According to ML-BEEF-vdW, on RPBE's structures, the Ba2In2SbRh2 (10-10) surface (#186) has a BEEF-vdW-computed energy of adsorption for OOH of 2.17 eV.
According to ML-r2SCAN+rVV10, bilayer TaMnTe3 (remark: this method failed a lab check) has a W_sep of 0.327 J m⁻².
At the ML-r2SCAN level, a neutral La vacancy defect (VLa) in LaRh5 (#191) (lanthanum-rich environment) shows a formation enthalpy of 5.81 eV.
At the ML-r2SCAN level, CaH2Se6 (#162) (remark: without LO-TO splitting) shows a highest-frequency Γ mode without LO–TO splitting of 1550 cm⁻¹.